Estimated by a model fitted to DFT

According to ML-DFT-HSE06, a nearest-neighbor V$_{\mathrm{C}}$–Bi$_{\mathrm{Si}}$ pair in 4H-silicon carbide (remark: shallow levels aren't counted) has a double donor level (2+/+) above E$_{v}$ of 0.77 eV. At the estimated DFT-r2SCAN level, interstitial strontium diffusion in bixbyite yttrium(III) oxide (q = +2) shows a migration barrier of 1.77 eV. At the estimated DFT-r2SCAN level, interstitial antimony diffusion in zinc-blende ZnSe (q = +1) shows a migration barrier of 0.65 eV. According to ML-DFT-r2SCAN, interstitial palladium diffusion in rutile germanium oxide (q = +1) has a migration barrier of 0.44 eV. According to ML-DFT-HSE06, As on N's site next to Y on Ga's site in wurtzite GaN in P63mc (remark: shallow levels aren't counted) has a donor level (+/0) above E$_{v}$ of 0.62 eV. At the ML-estimated DFT-HSE06 level, Ca on In's site next to a vacancy of In in bixbyite In2O3 in Ia-3 shows an E$_{b}$ (positive = bound) for Fermi level at the host's own trapped hole's level of 1.15 eV. According to ML-DFT-HSE06, interstitial iron diffusion in diamond-cubic germanium (q = +2) has a migration barrier of 0.49 eV. At the ML-DFT-r2SCAN level, diffusion of the Cu$_{\mathrm{Ga}}$-V$_{\mathrm{Ga}}$ complex in zinc-blende gallium antimonide (q = +1) shows a migration barrier of 1.36 eV. According to ML-predicted DFT-HSE06, a nearest-neighbor Fe$_{\mathrm{i}}$–Si$_{\mathrm{Al}}$ pair in rhombohedral perovskite lanthanum aluminum oxide has an E$_{b}$ (positive = bound) for Si$_{\mathrm{Al}}^{+}$ + Fe$_{\mathrm{i}}^{3+}$ -> (Si$_{\mathrm{Al}}$-Fe$_{\mathrm{i}}$)$^{4+}$ of -0.32 eV. At the ML-estimated DFT-HSE06 level, a nearest-neighbor H$_{\mathrm{i}}$–Li$_{\mathrm{Cu}}$ pair in cuprite dicopper oxide shows an E$_{b}$ (positive = bound) for Li$_{\mathrm{Cu}}^{0}$ + H$_{\mathrm{i}}^{0}$ -> (Li$_{\mathrm{Cu}}$-H$_{\mathrm{i}}$)$^{0}$ of 0.18 eV. According to surrogate DFT-HSE06, interstitial C next to interstitial Mn in monoclinic HfO2 in P21/c (remark: shallow levels aren't counted) has a transition level (8+/7+) above E$_{v}$ of 0.93 eV. According to estimated DFT-HSE06, a nearest-neighbor V$_{\mathrm{O}}$–Ta$_{\mathrm{La}}$ pair in hexagonal lanthanum(III) oxide (remark: shallow levels aren't counted) has a triple acceptor level (2-/3-) above E$_{v}$ of 5.07 eV. According to ML-estimated DFT-HSE06, Na on Al's site next to P on Al's site in wurtzite AlN in P63mc has an E$_{b}$ (positive = bound) for Na$_{\mathrm{Al}}^{2-}$ + P$_{\mathrm{Al}}^{0}$ -> (Na$_{\mathrm{Al}}$-P$_{\mathrm{Al}}$)$^{2-}$ of 0.61 eV. According to ML-predicted DFT-r2SCAN, diffusion of the Se$_{\mathrm{C}}$-V$_{\mathrm{C}}$ complex in rock-salt titanium monocarbide has a migration barrier of 4.9 eV. At the surrogate DFT-HSE06 level, interstitial Cl next to interstitial F in anatase TiO2 in I41/amd shows an E$_{b}$ (positive = bound) for Cl$_{\mathrm{i}}^{-}$ + F$_{\mathrm{i}}^{-}$ -> (Cl$_{\mathrm{i}}$-F$_{\mathrm{i}}$)$^{2-}$ of 0.33 eV. At the ML-estimated DFT-HSE06 level, a nearest-neighbor Cr$_{\mathrm{i}}$–F$_{\mathrm{N}}$ pair in c-boron nitride (remark: shallow levels aren't counted) shows a double donor level (2+/+) above E$_{v}$ of 2.68 eV. At the surrogate DFT-HSE06 level, a nearest-neighbor V$_{\mathrm{Si}}$–Be$_{\mathrm{Zr}}$ pair in zirconium orthosilicate (ZrSiO$_{4}$) in I4$_{1}$/amd shows an E$_{b}$ (positive = bound) for p-type limit, E$_{F}$ = E$_{v}$ of 1.57 eV. At the ML-estimated DFT-HSE06 level, a nearest-neighbor Ni$_{\mathrm{i}}$–Be$_{\mathrm{Si}}$ pair in diamond cubic silicon in Fd$\bar{3}$m shows an E$_{b}$ (positive = bound) for n-type limit, E$_{F}$ = E$_{c}$ of 0.24 eV. According to ML-DFT-HSE06, a nearest-neighbor Zr$_{\mathrm{O}}$–Hf$_{\mathrm{Zr}}$ pair in monoclinic zirconium oxide has an E$_{b}$ (positive = bound) for Hf$_{\mathrm{Zr}}^{0}$ + Zr$_{\mathrm{O}}^{6+}$ -> (Hf$_{\mathrm{Zr}}$-Zr$_{\mathrm{O}}$)$^{6+}$ of 0.22 eV. At the ML-DFT-HSE06 level, a nearest-neighbor Ni$_{\mathrm{i}}$–C$_{\mathrm{Te}}$ pair in sphalerite zinc telluride (remark: shallow levels aren't counted) shows an acceptor level (0/-) below E$_{c}$ of 1.36 eV. At the ML-DFT-HSE06 level, a nearest-neighbor N$_{\mathrm{O}}$–In$_{\mathrm{Si}}$ pair in hafnium orthosilicate (HfSiO$_{4}$) in I4$_{1}$/amd (remark: shallow levels aren't counted) shows a double acceptor level (-/2-) above E$_{v}$ of 3.54 eV. At the ML-predicted DFT-HSE06 level, a nearest-neighbor Nb$_{\mathrm{Ga}}$–Al$_{\mathrm{Ga}}$ pair in beta-gallia shows an E$_{b}$ (positive = bound) for E$_{F}$ = E$_{v}$ + E$_{g}$/2 of 0.04 eV. At the surrogate DFT-HSE06 level, interstitial vanadium adjacent to interstitial sodium in alpha-quartz silicon dioxide (remark: shallow levels aren't counted) shows a double donor level (2+/+) above E$_{v}$ of 4.18 eV. According to ML-DFT-HSE06, interstitial vanadium adjacent to interstitial copper in cubic scandium(III) oxide (remark: shallow levels aren't counted) has a double acceptor level (-/2-) above E$_{v}$ of 5.52 eV. At the ML-DFT-HSE06 level, a nearest-neighbor F$_{\mathrm{i}}$–C$_{\mathrm{i}}$ pair in wurtzite zinc(II) oxide in P6$_{3}$mc shows an E$_{b}$ (positive = bound) for neutral pair from neutral constituents of 2.49 eV. According to ML-DFT-HSE06, Cl on F's site next to Hf on Ca's site in CaF2 in Fm-3m has an E$_{b}$ (positive = bound) for Cl$_{\mathrm{F}}^{0}$ + Hf$_{\mathrm{Ca}}^{-}$ -> (Cl$_{\mathrm{F}}$-Hf$_{\mathrm{Ca}}$)$^{-}$ of 0.79 eV. According to ML-predicted DFT-HSE06, a nearest-neighbor Ni$_{\mathrm{i}}$–B$_{\mathrm{Ge}}$ pair in zinc-blende SiGe (ordered alloy structure) has an E$_{b}$ (positive = bound) for neutral pair from neutral constituents of 0.59 eV. According to ML-predicted DFT-HSE06, a nearest-neighbor Ta$_{\mathrm{Sn}}$–O$_{\mathrm{Sn}}$ pair in cassiterite (stannic oxide) (remark: shallow levels aren't counted) has a triple donor level (3+/2+) above E$_{v}$ of 0.54 eV. According to ML-estimated DFT-HSE06, As on O's site next to Sn on In's site in InGaZnO4 in P2/m (an ordered alloy) has an E$_{b}$ (positive = bound) for As$_{\mathrm{O}}^{-}$ + Sn$_{\mathrm{In}}^{+}$ -> (As$_{\mathrm{O}}$-Sn$_{\mathrm{In}}$)$^{0}$ of 0.55 eV. According to estimated DFT-HSE06, a nearest-neighbor Ni$_{\mathrm{i}}$–Ni$_{\mathrm{i}}$ pair in alpha-aluminium oxide in R$\bar{3}$c (remark: shallow levels aren't counted) has a transition level (4+/3+) above E$_{v}$ of 2.02 eV. At the ML-DFT-HSE06 level, a nearest-neighbor Mn$_{\mathrm{i}}$–Si$_{\mathrm{C}}$ pair in diamond (carbon) shows an E$_{b}$ (positive = bound) for Si$_{\mathrm{C}}^{0}$ + Mn$_{\mathrm{i}}^{-}$ -> (Si$_{\mathrm{C}}$-Mn$_{\mathrm{i}}$)$^{-}$ of 0.88 eV. According to surrogate DFT-r2SCAN, diffusion of the K$_{\mathrm{Co}}$-V$_{\mathrm{Co}}$ complex in fluorite-type cobalt disilicide has a migration barrier of 2.91 eV.